{"formula": "Ba2Pd2Si (barium palladium silicide)", "sg": "Fdd2", "xc": "ML-DFT (PBEsol)", "room-temperature resistivity [μΩ cm]": 135}